Rough figures, taken from calculations and perturbed at random.

Using approximate r2SCAN, we find that the highest saddle-point energy for solute jumps for vacancy-assisted diffusion of substitutional B on Ga sites in zinc-blende gallium phosphide (F-43m, charge state -3) (remark: The lowest form's or the saddle's largest moves, in the smaller cell and then in HSE06, add up to over 0.8 Å, so HSE06's value is less sure) is about 2.7 eV.
The (2-/0) level's depth below the conduction band minimum obtained with approximate HSE06 for the (F(O)–H(i)) defect complex in low quartz (silica) is 0.37 eV.
The short answer is that the approximate r²SCAN+rVV10 with HSE06 band edges valence band offset of ZnO with respect to MoTe2 for hexagonal ZnO(10-10) grown on hexagonal MoTe2(0001) is -1.52 eV.
The entry for Sr on Hf's site next to W on Hf's site in monoclinic HfO2 (P21/c) (remark: the host may rearrange around Sr_Hf(0)) records the approximate HSE06 binding energy (isolated defects minus complex) for neutral defects as 5.19 eV.
The approximate HSE06 functional places the transfer energy from bulk Si to bulk Ge for Bi in place of Ge or Si at the interface of Ge on Si(110) (1.59×10¹⁴ per cm²) at about -0.1 eV.
For Be on B's site next to interstitial H in h-BN (P63/mmc), we find the approximate PBE0 binding energy (isolated defects minus complex) for Be(B)^- + H(i)^+ → (Be(B)–H(i))^0 to be about 1.8 eV.
Entry for the B dopant occupying Si site 1 in layer 4 of an amorphous Ti0.33(Si,Ge)0.67 contact to Si0.5Ge0.5 (1 Ge and 3 Si nearest neighbors, sample 4): approximate r²SCAN (VASP, relaxed) segregation energy ΔE_seg vs. bulk = -0.2 eV.
Approximate r²SCAN+rVV10 with HSE06 band edges conduction band offset of WSeTe with respect to Mo0.5W0.5Se2 for 1L-WSeTe/1L-Mo0.5W0.5Se2: 0.39 eV.
The approximate r2SCAN energy change on moving the impurity from the main interface site to the Ga site in the first atomic layer of GaN for iron sitting on aluminum or gallium sites where the Al0.25Ga0.75N layer meets the underlying GaN(0001) (2.85×10¹⁴ per cm²) is 0.1 eV.
Note on the (Sc(Mg)–V(O)) defect complex in periclase (magnesium oxide): (2+/3+) level relative to the valence band maximum with approximate r2SCAN is about 0.85 eV.
Modelling interstitial B in the amorphous film of an a-Ti0.50(Si,Ge)0.50/Si0.5Ge0.5 contact (site 1, 1 Ti, 1 Ge and 2 Si neighbors, sample 14) with approximate r²SCAN (VASP, relaxed), one finds that the segregation energy ΔE_seg vs. bulk is 1.07 eV.
This section concerns migration of the Zr interstitial in bixbyite scandium oxide (Ia-3, charge state +4), whose migration barrier for 3D diffusion in approximate HSE06 is about 2.6 eV.
Next is cubic AlSb(111)B grown on rhombohedral NiTiO3(0001), where approximate r²SCAN+rVV10 with HSE06 band edges puts the valence band offset of AlSb with respect to NiTiO3 at 2.81 eV.
